Estimates, from a fitted model

# ML-estimated volume per atom [Å³]; ML-estimated bulk modulus [gigapascals]; ML-estimated fusion temperature [K]; ML-estimated Debye temperature [K]; ML-estimated formation enthalpy [eV/atom]
RhCa2F8: 13.5 43.3 993 330 -3.04
YRbS2O6: 16.2 33.8 1030 290 -2.28
Cs2H3C2Cl5: 24 9.2 418 140 -1.01
TiRbAs2S8: 25 18.8 824 210 -0.65
CsTcN0.98Cl0.02FO4: 18.3 17.4 654 180 -1.50
SbAgP2S6: 22 25.8 801 220 -0.29
CuDy0.85Pr0.15Sn (P6_3mc): 22 77 1587 310 -0.62
AlTi2BH5BrO9: 11.1 51 960 470 -2.24
BaEu2F6: 17.1 61 1485 280 -4.12
VTc0.96Mg0.04 (Pm-3m): 13.9 236 2187 480 -0.36
BO2Cl6: 23 8.0 266 170 -0.73
CsTi2H6S2NO4: 13.7 25.7 721 280 -1.46
V3MgKO9: 14.8 48.2 1213 390 -2.51
K2Cd3Cl8: 27 19.1 734 180 -1.64
H6N5S4Br5: 17.7 10.9 319 180 0.08
Al4H2SO10: 9.6 102 1288 700 -2.62
Co2Sr2SiN: 19.4 73 1471 310 -0.58
Ga11Na3: 20 45.8 681 260 -0.16
ReCsH3Gd2N3O4: 14.3 51 1190 260 -1.62
Mn17Sc2: 13.5 110 1501 430 -0.11
LiBe2B3O7: 8.9 68 1208 710 -2.80
Tb2Nd2SiMo4O20: 13.9 111 1667 380 -2.85
YMo6Sn6: 19.5 137 1717 370 -0.15
strontium diselenite (SrSe2O5): 16.0 33.2 938 260 -1.66
Ca4Co3In5O16Y: 12.4 155 1893 450 -2.33
hafnium phosphide (HfP): 17.7 157 2583 350 -1.44
NaGeMg: 23 34.7 999 310 -0.26
O6Rb2Re2Se: 19.4 32.3 1014 210 -1.70
PdTl2Br6: 30 18.5 602 120 -0.65
Sn2Ru2Ca (I4/mmm): 21 97 1490 250 -0.34
Li5CsBr5: 25 19.9 814 200 -1.83
LaLi3B2O6: 10.4 87 1489 510 -2.88